lanthanum monoantimonide (LaSb) (#123), (1 1 3)-oriented surface by ML-r2SCAN+rVV10 => surface formation energy 0.8 J/m²
In4GaNaSe8 (#111) by ML-r²SCAN => average lattice thermal conductivity κL at 300 K without isotope scattering (Boltzmann transport equation, r2SCAN) 2.0 W/(m·K)